Li<sub>2</sub>Pt(IO<sub>3</sub>)<sub>6</sub> (P3, trigonal), N<sub>O</sub> center; ML-DFT-HSE06 (remark: further charges may be stable); (-1/0) level relative to the valence band maximum 2.2 eV
KPaTiO<sub>5</sub> (C2/c, monoclinic), V<sub>O</sub> center; ML-r2SCAN with HSE06 band edges (remark: further charges may be stable); (-1/0) level relative to the valence band maximum 4.6 eV
iron(III) oxide (Fe<sub>2</sub>O<sub>3</sub>) (C2/m, monoclinic), Ir<sub>Fe</sub> center; ML-DFT-HSE06 (remark: further charges may be stable); (-1/0) level relative to the valence band maximum 2.6 eV
YZnPO (R-3m, rhombohedral), vanadium substitutional on Zn; ML-r2SCAN with HSE06 band edges (remark: further charges may be stable); (-1/0) level relative to the valence band maximum 1.4 eV
CrN<sub>6</sub>H<sub>18</sub>I<sub>7</sub> (C2/m, monoclinic), N<sub>Cr</sub> center; ML-r2SCAN with HSE06 band edges (remark: further charges may be stable); (-1/0) level relative to the valence band maximum 1.1 eV
InAlP2 (P-4m2), Ru on In's site; ML-r2SCAN with HSE06 band edges (remark: further charges may be stable); (-1/0) level relative to the valence band maximum 1.4 eV
ordered W<sub>0.5</sub>Mo<sub>0.5</sub>S<sub>4</sub> (Pc, monoclinic), P<sub>S</sub> center; ML-DD-RSH-CAM (remark: further charges may be stable); (-1/0) level relative to the valence band maximum 1.0 eV
TiSn<sub>2</sub>O<sub>4</sub> (P4<sub>2</sub>/mbc, tetragonal), Yb<sub>Sn</sub> center; ML-DD-RSH-CAM (remark: further charges may be stable); (-1/0) level relative to the valence band maximum 1.9 eV
Ca<sub>2</sub>P<sub>2</sub>S<sub>6</sub> (P2<sub>1</sub>/c, monoclinic), N<sub>S</sub> center; ML-DFT-HSE06 (remark: further charges may be stable); (-1/0) level relative to the valence band maximum 1.1 eV
Ag<sub>3</sub>NSeO<sub>3</sub> (R3c, rhombohedral), Si<sub>N</sub> center; ML-r2SCAN with HSE06 band edges (remark: further charges may be stable); (-1/0) level relative to the valence band maximum 1.4 eV
Bi<sub>2</sub>Se<sub>2</sub>O<sub>5</sub>(SeO<sub>3</sub>)<sub>2</sub> (P2<sub>1</sub>/c, monoclinic), Se<sub>i</sub> center; ML-r2SCAN with HSE06 band edges (remark: further charges may be stable); (-1/0) level relative to the valence band maximum 2.7 eV
SI2O6 (C2/c), N on O's site; ML-DFT-HSE06 (remark: further charges may be stable); (-1/0) level relative to the valence band maximum 1.3 eV
zirconium dioxide (ZrO<sub>2</sub>) (Pbca, orthorhombic), C<sub>O</sub> center; ML-r2SCAN with HSE06 band edges (remark: further charges may be stable); (-1/0) level relative to the valence band maximum 3.2 eV
chalcopyrite silver indium telluride, Ni<sub>In</sub> center; ML-r2SCAN+rVV10 with HSE06 band edges (remark: further charges may be stable); (-1/0) level relative to the valence band maximum 0.3 eV
ordered Rb<sub>2</sub>AgSb<sub>0.5</sub>P<sub>0.5</sub> (Amm2, orthorhombic), S<sub>P</sub> center; ML-r2SCAN+rVV10 with HSE06 band edges (remark: further charges may be stable); (-1/0) level relative to the valence band maximum 1.6 eV
Ca<sub>3</sub>ZrSi<sub>2</sub>O<sub>9</sub> (P2<sub>1</sub>/c, monoclinic), Li<sub>Ca</sub> center; ML-DD-RSH-CAM (remark: further charges may be stable); (-1/0) level relative to the valence band maximum 2.3 eV